Read every value below as a machine-learned estimate of what the stated method would give, not as a calculation or measurement. Some random noise has been added.

With exchange and correlation described by ML-predicted hybrid DFT (HSE06), the binding energy (positive if they attract) (between neutral defects) for interstitial Ti next to a substitutional Cr impurity at the Ti site in rutile TiO2 (P4_2/mnm, tetragonal) is 2.5 eV.
ML-predicted r²SCAN+rVV10 | W(110) in contact with rock salt-structured NaF(001) across an interface containing P at 13.2 atoms per nm² (remark: this method failed a lab check: a work of adhesion's change between two substrates) | relaxed interfacial work of separation | 0.4 J/m^2
In this work, the work of separation (relaxed, with the impurity staying on whichever surface gives the lower energy) for the V(110)/lithium niobate-structured LiTaO3(10-10) interface after the addition of P at a dose of 1.1e15 cm^-2 (remark: not checked against measurements) at the ML-predicted DFT (r2SCAN) level is 0.34 J/m^2.
With the ML-predicted hybrid DFT (HSE06) functional, the E$_{b}$ (positive means attraction) for neutral defects for Be on Ti's site next to Y on Ti's site in anatase TiO2 (I41/amd) works out to 0.0 eV.
With exchange and correlation described by ML-predicted hybrid DFT (HSE06), the binding energy (positive if they attract) (between neutral defects) for the vacancy-Sb pair (V_Ga–Sb_P) in GaP is about 0.7 eV.
In ML-predicted hybrid DFT (HSE06), the association energy (energy cost of separating the pair) for neutral defects associated with Cr on W's site next to interstitial Ta in 2H-WS2 (P63/mmc) is 1.31 eV.
Applied to a single Na interstitial at the plane of contact between Pd5B2 (relaxed from COD 1525620) and Si(111) (remark: an idealized interface), ML-predicted DFT (r2SCAN) gives the minimum segregation energy (interface minus semiconductor interior, at the most favourable site) as -2.7 eV.
The table lists the ML-predicted hybrid DFT (HSE06) total binding energy (energy released on assembling the neutral cluster from isolated neutral defects) for the vacancy-dopant cluster In3V in diamond cubic elemental silicon as 4.9 eV.
According to ML-predicted hybrid DFT (HSE06), the E_bind (neutral pair from neutral constituents, isolated defects minus complex) for O on Ge's site next to Y on Ge's site in diamond-cubic Ge (Fd-3m) equals about 3.3 eV.
Estimated interfacial work of separation for the Nb(110)/matlockite-structured LaOCl(001) boundary decorated with O at 3.0 atoms per nm² (remark: not checked against measurements) (ML-predicted DFT (r2SCAN)): 0.7 J/m^2.
If ML-predicted r²SCAN+rVV10 is used for Ta(110) deposited over C at 0.60 monolayer coverage on B-type pentoxide-structured Ta2O5(100) (remark: this method failed a lab check: a work of adhesion's change between two substrates), the resulting interfacial work of separation (both surfaces relaxed, impurity retained by the one that binds it more strongly) is 1.33 J/m^2.
Within the ML-predicted DFT (r2SCAN) approximation, the work of adhesion (energy per area to part the interface into relaxed surfaces, leaving the impurity where the energy is lower) for a film of TiAl(101) on orthorhombic perovskite-structured CaZrO3(001) with F at a dose of 4.3e14 cm^-2 at the interface (remark: not checked against measurements) takes the value 1.0 J/m^2.
The value we adopt for the ML-predicted DFT (r2SCAN) segregation energy (negative when the best interface site is more stable than a site inside the semiconductor) of interstitial Cu at the ZrGe2/SiGe(100) interface (remark: an idealized interface) is -1.3 eV.
If ML-predicted hybrid DFT (HSE06) is used for a defect pair of a substitutional P impurity at the S site and a Zn vacancy in zinc-blende ZnS (F4̄3m, no. 216), the resulting association energy (> 0 is attractive) for neutral defects is about 0.8 eV.
Next is the In–Sn complex (In_Si–Sn_Si) in zinc-blende Si0.5Ge0.5 (ordered arrangement of the alloy atoms), where ML-predicted hybrid DFT (HSE06) puts the binding energy E_b (neutral pair from neutral constituents, > 0 is attractive) at 0.39 eV.
Question: For a defect pair of the Hf interstitial and the Cu interstitial in zinc-blende Si0.5Ge0.5 (F-43m, an ordered alloy), what is the E_bind (positive means attraction) for neutral defects in ML-predicted hybrid DFT (HSE06)? Answer: 0.9 eV.
With ML-predicted hybrid DFT (HSE06), the pair binding energy (positive = bound) for neutral defects for a Cl–Cu defect pair (Cl_i–Cu_i) in bromellite (BeO) is 4.7 eV.
